Neural-network predictions (not calculations)

formula  method  remark  electron barrier [eV]
monolayer HfSe2 on Nb2CS2  ML-r2SCAN+rVV10 with HSE06 band edges  this method failed a lab check  0.9
1L tin monoxide/zirconium silicon sulfide  ML-r2SCAN+rVV10 with HSE06 band edges  this method failed a lab check  2.5
1L antimony telluride/zirconium(0001)  ML-r2SCAN+rVV10 with HSE06 band edges  this method failed a lab check  -0.1
1L gallium(II) sulfide/platinum(110)  ML-r2SCAN+rVV10 with HSE06 band edges  this method failed a lab check  1.0